Estimates from a network trained on simulations for possibly hypothetical materials.

a-FeCrTe (atomic ratio Fe:Cr:Te = 59:22:19) | ML-r2SCAN (remark: a learned potential made the glass; the modulus is about 15% above a fully relaxed glass's) | elastic modulus 80 GPa
amorphous Sn61Si23Ni16 oxide | ML-r2SCAN+rVV10 (remark: a learned potential made the glass) | elastic modulus 103 GPa
a-SiC:H (81 at.% Si, 16 at.% C and 3 at.% H, mass density 2.336 g cm⁻³) | ML-r2SCAN+rVV10 (remark: a learned potential made the glass) | elastic modulus 130 GPa
amorphous Bi51Mg37Hf12 oxide | ML-r2SCAN+rVV10 (remark: a learned potential made the glass) | elastic modulus 70 GPa
ScNbSiP metallic glass (atomic ratio Sc:Nb:Si:P = 63:15:11:11) | ML-r2SCAN (remark: a learned potential made the glass; the modulus is about 15% above a fully relaxed glass's) | elastic modulus 87 GPa
amorphous Al46W44Si10 oxide | ML-r2SCAN+rVV10 (remark: a learned potential made the glass) | elastic modulus 57 GPa
a-Zn–Si–W–O (15.1 at.% Zn, 10.2 at.% Si, 9.8 at.% W and 64.9 at.% O) | ML-r2SCAN+rVV10 (remark: a learned potential made the glass) | elastic modulus 54 GPa
amorphous Co66Si13Ta7Cu14 | ML-r2SCAN (remark: a learned potential made the glass; the modulus is about 15% above a fully relaxed glass's) | elastic modulus 158 GPa